Q: What does ML-r2SCAN give for GaMn2SiB in I4mm?
A: The reflectance at the dip minimum is 46 %.